Estimates, from a fitted model

ML-estimated Debye temperature [K]:
SmSb₂Rh₂, 250
Ce₂Re₃Ge₅, 270
SrSn3Au, 180
Sc₂HgS₄ (space group #227), 260
Zr5Se4, 290
Ba₀.₈₅Ir₄As₉.₆Si₂.₄, 310
Sb₀.₈₄Ir₀.₀₈₁Pd₀.₈₁₉Se, 220
RhAlTe, 290